A fitted model's guesses for known or invented materials (not simulated directly)

compound & space group & case & method & remark & result \\
\hline
CrNiBaF₆ & P3̄1c, #163 & - & ML-r2SCAN+U and HSE06 & - & electronic permittivity 2.22 \\
melt-quenched amorphous In–Sn–Al–Zn–O (20.3 at.% In, 11.1 at.% Sn, 3.8 at.% Al, 3.1 at.% Zn and 61.6 at.% O) & - & - & ML-r2SCAN & a learned potential made the glass & static dielectric constant 15.0 \\
InAu₄PtMg₂ & R3̄m, #166 & - & ML-r2SCAN & - & bulk modulus 119 GPa \\
NaCsTeBr₆ & P3̄1c, #163 & - & ML-r2SCAN+U & - & formation energy -1.08 eV per atom \\
amorphous Ge22P31Se47 & - & - & ML-r2SCAN+rVV10 & a learned potential made the glass & density 3.85 g/cm³ \\
CuAg₂PSe₄ & I4̄, #82 & point defect Agᵢ & ML-HSE06 & further charges may be stable & transition level above valence band (+1/0) 1.20 eV \\
Mg3Ni2Au2 & R-3m & - & ML-r2SCAN & - & bulk modulus 97 GPa \\
Mn₂CaO₄ & P2₁/m, #11 & - & ML-r2SCAN+U & - & hole mass 3.15 m_e \\
cubic indium antimonide (100) covered by orthorhombic distrontium germanide (001) & - & - & ML-r2SCAN+rVV10 with HSE06 band edges & - & valence offset (film less substrate) 0.10 eV \\
amorphous Sb30Ge26S44 & - & - & ML-r2SCAN+rVV10 & a learned potential made the glass & density 4.28 g/cm³ \\
TcCuZn₂As₂O₉ & P2₁2₁2, #18 & temperature: 300 & ML-r2SCAN & - & mean lattice thermal conductivity with one isotope of each element at 300 K by the Boltzmann equation in r2SCAN 1.30 W/(m K) \\
Cr₂AlLaO₆ & R3, #146 & at 300 K & ML-r2SCAN+U & - & isotopically pure lattice thermal conductivity 7.5 W/(m K) \\
film of cubic cobalt monosilicide (100) on orthorhombic scandium(III) telluride (001) & - & - & ML-r2SCAN+rVV10 with HSE06 band edges & this method failed a lab check & electron barrier 0.24 eV \\
C16H15N3O & P21 & (011) surface, from the bulk band edges & ML-r2SCAN & - & ionization potential 5.39 eV \\
HfMnO4 & Cmmm & Mn on Hf's site, in the growth that favours it most & ML-r2SCAN with HSE06 band edges & further charges may be stable & formation energy with Fermi level in mid gap 0.84 eV \\
aluminum nitride (101̄0)/lanthanum monosulfide interface & - & - & ML-r2SCAN with HSE06 band edges & this method failed a lab check & electron barrier 2.06 eV \\
GaAs₁₋ₓSbₓ (x = 0.5)–Al₀.₃₁₂₅Ga₀.₆₈₇₅P₀.₁₂₅Sb₀.₈₇₅ heterointerface, pseudomorphic on InP(110) & - & - & ML-HSE06 + SOC & this method failed a lab check & electron barrier from the first layer into the second 0.34 eV \\
TiSi₂S₆ & Fdd2, #43 & - & ML-r2SCAN & - & electronic permittivity 5.78 \\
Ag3SbO4 & P-43n & neutral Sb vacancy, Sb-rich & ML-r2SCAN & - & formation energy 7.61 eV \\
hexagonal vanadium aluminum carbide (0001)/zinc-blende boron nitride (110) interface & - & - & ML-r2SCAN+rVV10 & this method failed a lab check & work of separation 3.46 J/m² \\
Si₁₆S₃₁ & P1, #1 & neutral point defect Va_S, S-rich & ML-r2SCAN+rVV10 & - & formation energy 1.34 eV \\
film of cubic iridium(111) on B1 lithium fluoride (100), coincidence cell 2 & - & - & ML-r2SCAN+rVV10 with HSE06 band edges & this method failed a lab check & electron barrier 5.58 eV \\
In₀.₃₁₂₅Al₀.₃₁₂₅Ga₀.₃₇₅As–InₓGa₁₋ₓAs (x = 0.0625) heterointerface, pseudomorphic on GaAs(001) & - & - & ML-HSE06 + SOC & this method failed a lab check & hole barrier from the first layer into the second -0.07 eV \\
Er2SO6 & C2/c & - & ML-HSE06 & 4f levels left out & estimated band gap 7.24 eV \\